These calculated values have been blurred a little, so none is exact.

Estimated segregation energy relative to the bulk for P_Si at the a-Co0.50Si0.50/Si contact (plane 4, site 1, 4 Si neighbours, sample 3) (approximate r2SCAN (VASP, relaxed)): about -0.6 eV.
In approximate r2SCAN+rVV10 with HSE06 band edges, the conduction band offset of GeSe with respect to Sb2Te2Se associated with monolayer germanium selenide stacked on monolayer Sb2Te2Se is about 1.47 eV.
For the maximum E_saddle among steps that move the dopant for La migration by the vacancy mechanism in ZrO2 (P21/c, monoclinic, on Zr's site, paired with a vacancy of Zr, charge -5), the approximate HSE value is 2.25 eV.
Based on approximate r²SCAN, the three-dimensional migration energy for Ga_i diffusion in yttrium oxide (Y2O3) (Ia-3, bixbyite, charge state +3) is estimated at 1.3 eV.
The approximate r²SCAN data give the Em (3D, upper bound) for Mo_i diffusion in germanium dioxide (GeO2) (P3121, α-quartz, charge state +2, unpaired electrons: 2) as 1.72 eV.
The predicted valence band offset of PbSnO3 with respect to LaGa0.5Y0.5O3 for PbSnO3/LaGa0.5Y0.5O3 on PbSnO3(001), using approximate dielectric-dependent hybrid + spin-orbit coupling, is 0.7 eV.
For the pair binding energy (Ba_Hf^{×} + Ba_Hf^{×} → (Ba_Hf–Ba_Hf)^{×}, energy cost of separating the pair) for a pair made of Ba at the Hf position and Ba at the Hf position in m-hafnium oxide (remark: the host may rearrange around Ba_Hf(0)), the approximate HSE value is about 2.05 eV.
Property: Em (3D, upper bound); system: Pt migration by the interstitial mechanism in YF3 (Pnma, orthorhombic, charge 0); approximate r²SCAN value: 1.0 eV.
